Machine-learning estimates, not calculations

Within ML-DFT-HSE06, a Sc_Ge-Zn_Ge pair in α-quartz GeO2 (P3121, #152) (remark: shallow levels aren't counted) is found to have an E(1-/2-) - E_VBM of 2.86 eV.
Within ML-DFT-HSE06, a Be_Si-S_Si pair in 4H-SiC is found to have a pair binding energy (> 0 is attractive) for neutral defects of 4.93 eV.
B on N's site next to Ti on B's site in h-BN (P63/mmc) was studied in ML-estimated DFT-HSE06 (remark: shallow levels aren't counted), where its E(3+/1+) - E_VBM equals 0.25 eV.
Within ML-DFT-HSE06, a La_Ga-N_Ga pair in GaN (remark: shallow levels aren't counted) is found to have an E(1+/0) - E_VBM of 1.71 eV.
Within ML-predicted DFT-HSE06, a C_Hf-Zn_Zr pair in HfZrO4 (Pc, #7) (modeled as an ordered alloy) (remark: shallow levels aren't counted) is found to have an E(4-/6-) - E_VBM of 5.29 eV.
Within surrogate DFT-HSE06, a Be_Al-Ti_Al pair in α-Al2O3 is found to have a pair binding energy (> 0 is attractive) for Be_Al (q = -1) + Ti_Al (q = +1) -> (Be_Al–Ti_Al) (q = 0) of 0.77 eV.
Within estimated DFT-HSE06, a Si_Se-Na_i pair in 2H-WSe2 (P63/mmc, #194) is found to have a pair binding energy (> 0 is attractive) for Fermi energy at mid-gap of 0.62 eV.
Mg on Sn's site next to interstitial Na in alpha-SnO (P4/nmm) was studied in ML-predicted DFT-HSE06, where its pair binding energy (> 0 is attractive) for Fermi energy at mid-gap equals 0.38 eV.